ML estimates:

[ML-r2SCAN] Pd9CuBi2 [P4/mmm]: negative of the ratio of the real to the imaginary part of the permittivity at 633 nm = 0.3
[ML-r2SCAN] cubic MgIrCuSc [F-43m]: negative of the ratio of the real to the imaginary part of the permittivity at 633 nm = 0.5
[ML-r2SCAN] monoclinic Pr4Mg8In4Cu3Ni [C2/m]: negative of the ratio of the real to the imaginary part of the permittivity at 633 nm = 0.3
[ML-r2SCAN] tetragonal Ca8Mg2Sc4NiPt [P4_2/n]: negative of the ratio of the real to the imaginary part of the permittivity at 633 nm = 0.8
[ML-r2SCAN] tetragonal Si3Li4Au [I4/mmm]: negative of the ratio of the real to the imaginary part of the permittivity at 633 nm = 0.1
[ML-r2SCAN] tetragonal MgPd14Sn [P4/mmm]: negative of the ratio of the real to the imaginary part of the permittivity at 633 nm = 0.7
[ML-r2SCAN] tetragonal Mg2Pt4PbSi3 [P4mm]: negative of the ratio of the real to the imaginary part of the permittivity at 633 nm = 0.4
[ML-r2SCAN] DyAuGe [P63mc]: negative of the ratio of the real to the imaginary part of the permittivity at 633 nm = 0.0
[ML-r2SCAN] trigonal Ca2Ru6In [P-3m1]: negative of the ratio of the real to the imaginary part of the permittivity at 633 nm = 0.2
[ML-r2SCAN] rhombohedral SnC [R-3m]: negative of the ratio of the real to the imaginary part of the permittivity at 633 nm = 0.1
[ML-r2SCAN] rhombohedral YTi2Co9 [R-3m]: negative of the ratio of the real to the imaginary part of the permittivity at 633 nm = 0.2
[ML-r2SCAN] monoclinic SrY7Ag5 [C2/m]: negative of the ratio of the real to the imaginary part of the permittivity at 633 nm = 0.4